Estimates for ideal, clean interfaces

ML-predicted r2SCAN+rVV10 predicts that P6/mmm MgB2(0001) on P4/mbm Mo3B2(100) has a W<sub>sep</sub> of 5.14 J m⁻².
ML-predicted r2SCAN+rVV10 gives a film of orthorhombic CaAg(010) on tetragonal Zr<sub>2</sub>Ni(101) a W<sub>sep</sub> of 1.77 J m⁻².